These calculated values have been blurred a little, so none is exact

| crystal | symmetry | case | theory | remark | result |
|---|---|---|---|---|---|
| GaN (gallium nitride) | - | F at an interstitial site adjacent to a B-on-Ga substitution | approximate HSE06 hybrid DFT | B_Ga–F_i(+1) can rearrange into a lower defect; B_Ga–F_i can rearrange into a lower defect; the host may rearrange around B_Ga–F_i(+1) | (1+/0) CTL above the VBM 1.28 eV |
| beta-Ga2O3 | C2/m | Zn on Ga's site next to Zn on Ga's site | approximate HSE06 hybrid DFT | - | (0/1-) CTL above the VBM 1.74 eV |